ML estimates (not first-principles results):

Within ML-GW (G0W0 from r²SCAN), DyCsO2 (P63/mmc, No. 194) (remark: 4f levels left out) is found to have an estimated energy band gap of 4.88 eV. Within ML-HSE06 hybrid DFT, LaRhH3 (Pm-3m) is found to have an estimated energy band gap of 0.00 eV. Within ML-HSE06 hybrid DFT, RbCaO2At (I4mm, No. 107) is found to have an estimated energy band gap of 3.12 eV. GaAuSe2 (C2/m, No. 12) was studied in ML-HSE06 hybrid DFT, where its estimated energy band gap equals 1.51 eV. Li4GaSbO6 (C2) was studied in ML-HSE06 hybrid DFT, where its estimated energy band gap equals 5.58 eV. Zn3Sr2O2Se2 (I4/mmm, No. 139) was studied in ML-HSE06 hybrid DFT, where its estimated energy band gap equals 0.45 eV. Cd2ZnTm3Rb3Te9 (P-1, No. 2) was studied in ML-HSE06 hybrid DFT (remark: 4f levels left out), where its estimated energy band gap equals 2.08 eV. Within ML-HSE06 hybrid DFT, C12H8PtN5Si2 (P-1, No. 2) is found to have an estimated energy band gap of 2.45 eV. Within ML-HSE06 hybrid DFT, HfAu2S3 (R-3m, No. 166) is found to have an estimated energy band gap of 1.52 eV. Within ML-HSE06 hybrid DFT, RhAsSe (Pbca, No. 61) is found to have an estimated energy band gap of 1.35 eV. Within ML-HSE06 hybrid DFT, TbTi3B3O12 (Pa-3) (remark: 4f levels left out) is found to have an estimated energy band gap of 4.42 eV. Nb2Ba2O7 (P21, No. 4) was studied in ML-HSE06 hybrid DFT, where its estimated energy band gap equals 4.37 eV. Within ML-DD-RSH-CAM with spin-orbit coupling, K2SiO4 (I4/mmm, No. 139) is found to have an estimated energy band gap of 7.86 eV. GaZn15Mg15LiTe32 (P1, No. 1) was studied in ML-HSEsol, where its estimated energy band gap equals 2.36 eV. VInZnO4 (C2/m, No. 12) was studied in ML-HSE06 hybrid DFT, where its estimated energy band gap equals 2.57 eV. Within ML-HSE06 hybrid DFT, LiScO2 (Ibam) is found to have an estimated energy band gap of 5.31 eV. PbMnO3 (lead manganite) (P41, No. 76) was studied in ML-G0W0 with spin-orbit coupling, where its estimated energy band gap equals 1.70 eV. Within ML-HSE06 hybrid DFT, SrBaNF (R3m, No. 160) is found to have an estimated energy band gap of 2.35 eV. Within ML-GW (G0W0 from r²SCAN), TcRa3O6 (C2/m, No. 12) is found to have an estimated energy band gap of 0.77 eV. Ag2CuN4O12 (P-1, No. 2) was studied in ML-HSE06 hybrid DFT, where its estimated energy band gap equals 3.41 eV. Within ML-HSE06 hybrid DFT, HgCuF7 (P21, No. 4) is found to have an estimated energy band gap of 2.04 eV. MoHfPbO6 (R-3m, No. 166) was studied in ML-DD-RSH-CAM with spin-orbit coupling, where its estimated energy band gap equals 3.37 eV. HoNb7BrN7O8 (R3) was studied in ML-evGW0 (remark: 4f levels left out), where its estimated energy band gap equals 2.88 eV. SrCu2SiS4 (I222) was studied in ML-HSE06 hybrid DFT, where its estimated energy band gap equals 1.93 eV. Within ML-HSE06 hybrid DFT, InMnCl5 (Immm, No. 71) is found to have an estimated energy band gap of 3.48 eV. Mg11Sb5As6Br7 (I-4, No. 82) was studied in ML-HSE06 hybrid DFT, where its estimated energy band gap equals 1.73 eV. Within ML-HSE06 hybrid DFT, In3AsP2 (I-4m2) is found to have an estimated energy band gap of 1.03 eV. Within ML-HSE06 hybrid DFT, Ru7LiN (R-3m, No. 166) is found to have an estimated energy band gap of 0.00 eV. Mn18Ca2SrSi3O36 (P4/nmm, No. 129) was studied in ML-HSE06 hybrid DFT, where its estimated energy band gap equals 1.92 eV. Within ML-HSE06 hybrid DFT, Eu2MgIrO6 (P21/c) is found to have an estimated energy band gap of 0.58 eV. Within ML-HSE06 hybrid DFT, BiNa2AsS4 (P1, No. 1) is found to have an estimated energy band gap of 1.89 eV. Be2TaN2O6F7 (Ama2, No. 40) was studied in an ML model of an optimally tuned hybrid with spin-orbit coupling, where its estimated energy band gap equals 9.09 eV.